{"compound": "Ga4SnO8", "space_group": "P2/m, no. 10", "system": "substitutional Cl on the O site", "method": "ML-r2SCAN with HSE06 band edges", "remark": "further charges may be stable", "transition level above valence band (+1/0) [eV]": 3.69}
{"compound": "trirutile LiTaWO6", "system": "substitutional Sr on the O site", "method": "ML-DD-RSH-CAM", "remark": "further charges may be stable", "transition level above valence band (+1/0) [eV]": 4.49}
{"compound": "ZnBeSi2N4", "space_group": "I-4, no. 82", "system": "substitutional Ni on the Zn site", "method": "ML-HSE06", "remark": "further charges may be stable", "transition level above valence band (+1/0) [eV]": 1.15}
{"compound": "Ba3Sb2S7", "space_group": "C2/c, no. 15", "system": "substitutional F on the S site", "method": "ML-HSE06", "remark": "further charges may be stable", "transition level above valence band (+1/0) [eV]": 1.38}
{"compound": "Pb2InNbO6", "space_group": "P21/c", "system": "O vacancy", "method": "ML-r2SCAN with HSE06 band edges", "remark": "further charges may be stable", "transition level above valence band (+1/0) [eV]": 2.68}
{"compound": "SrScSiBO6", "space_group": "P21/c, no. 14", "system": "substitutional Te on the O site", "method": "ML-r2SCAN with HSE06 band edges", "remark": "further charges may be stable", "transition level above valence band (+1/0) [eV]": 2.08}
{"compound": "NaBaAlWO6", "space_group": "P63mc, no. 186", "system": "W vacancy", "method": "ML-HSE06", "remark": "further charges may be stable", "transition level above valence band (+1/0) [eV]": 1.51}
{"compound": "Ba2HfZr3O10", "space_group": "Pnma", "system": "Mg on Hf's site", "method": "ML-r2SCAN with HSE06 band edges", "remark": "further charges may be stable", "transition level above valence band (+1/0) [eV]": 1.05}